Estimated by a model fitted to DFT

SrZn₂As₂(101̄1)/Sr₂TiO₄(110) interface; estimated r2SCAN+rVV10; work of separation 0.64 J/m²
LiPb(112̄0)/MgNb₂O₆(010) interface; estimated r2SCAN+rVV10 (remark: this method failed a lab check: work of separation); work of separation 1.21 J/m²
V₃Ge(110)/CoB(210) interface; estimated r2SCAN+rVV10; work of separation 5.18 J/m²
Pm-3m CoAl(111) on P63/mmc V2AlC(0001); estimated r2SCAN+rVV10; work of separation 5.23 J/m²
Nb(110)/B-terminated rhombohedral MoB2-structured MoB₂(0001) interface; estimated r2SCAN+rVV10 (remark: this method has passed no lab check, and failed one on pairs that react); work of separation 5.76 J/m²
Ibam Ti6Ge5(010) on Cmcm ZrSi(010); estimated r2SCAN+rVV10; work of separation 2.65 J/m²
Ta₂O₅(111)/Si₂N₂O(110) interface; estimated r2SCAN+rVV10; work of separation 2.09 J/m²
NbP(001)/HfSiO₄(101) interface; estimated r2SCAN+rVV10 (remark: this method failed a lab check: work of separation); work of separation 2.03 J/m²
ScSb(100)/Fe(100) interface; estimated r2SCAN+rVV10; work of separation 3.26 J/m²
Nb(110)/Ba₃SnO(100) interface; estimated r2SCAN+rVV10; work of separation 1.79 J/m²
LaRu₂(100)/Na(100) interface; estimated r2SCAN+rVV10; work of separation 1.26 J/m²
AgScO₂(011̄2)/ZnSnSb₂(100) interface; estimated r2SCAN+rVV10; work of separation 0.37 J/m²
PrMg₂(110)/PtIn₂(110) interface; estimated r2SCAN+rVV10; work of separation 2.47 J/m²
Ta₂GaC(0001)/TiIr₃(110) interface; estimated r2SCAN+rVV10; work of separation 6.41 J/m²
SiTe₂(0001)/Ni₂Si(001) interface; estimated r2SCAN+rVV10; work of separation 1.58 J/m²
Ba(110)/orthorhombic perovskite-structured NaTaO₃(001) interface; estimated r2SCAN+rVV10 (remark: this method failed a lab check: a work of adhesion's change between two substrates); work of separation 1.22 J/m²
Pt(111) on Ta-ended Ta2N(0001) (ε-Fe2N structure); estimated r2SCAN+rVV10 (remark: this method has passed no lab check, and failed one on pairs that react); work of separation 6.47 J/m²
Ir(001)/ilmenite-structured ZnTiO₃(0001) interface; estimated r2SCAN+rVV10 (remark: this method failed a lab check: a work of adhesion's change between two substrates); work of separation 1.32 J/m²
Fm-3m ZrB12(111) on Fm-3m KF(100); estimated r2SCAN+rVV10 (remark: this method failed a lab check: work of separation); work of separation 0.37 J/m²
RhSi(111)/Co₂FeAl(111) interface; estimated r2SCAN+rVV10; work of separation 4.95 J/m²
Y₂BiO₂(101)/Ir₃Si(001) interface; estimated r2SCAN+rVV10; work of separation 2.29 J/m²
AlB2-type YSi₂(101̄1)/ZrSiSe(001) interface; estimated r2SCAN+rVV10; work of separation 0.5 J/m²
TiSi₂(021) (Cmcm)/GaSb(110) interface; estimated r2SCAN+rVV10 (remark: this method failed a lab check: work of separation); work of separation 1.08 J/m²
P63/mmc Cd(0001) on P-31c Ti6O(0001); estimated r2SCAN+rVV10; work of separation 2.79 J/m²